Estimated by a model fitted to DFT

compound	system	method	remark	transition level above valence band (+4/+2) [eV]
ferroelectric orthorhombic HfO2	one Br atom in place of a host O atom immediately neighbouring N occupying one O site	ML-HSE06	shallow levels aren't counted	1.48